Estimated by a model fitted to DFT

K(110) on ZnO(10−10) (wurtzite structure) was studied in ML-r2SCAN+rVV10 (remark: this method failed a lab check: a work of adhesion's change between two substrates), where its interface separation energy equals 0.78 J/m2.